ML estimates for possibly hypothetical materials.

At the ML-r²SCAN+U shifted to the HSE06 gap level, Rb3Mg2UO6 (rubidium magnesium uranium oxide) (space group C2/m) shows a long-wavelength index of refraction of 1.8.

According to ML-r²SCAN+rVV10 shifted to the HSE06 gap, C10H9Sn3O2S (space group P-1) has a long-wavelength index of refraction of 2.1.

At the ML-r²SCAN+rVV10 shifted to the HSE06 gap level, As2 Cs1 Ge1 Li1 (space group C2/m) shows a long-wavelength index of refraction of 2.8.

At the ML-r²SCAN shifted to the HSE06 gap level, Rb2Li2HfS4 (rubidium lithium hafnium sulfide) (space group C2/m) shows a long-wavelength index of refraction of 2.2.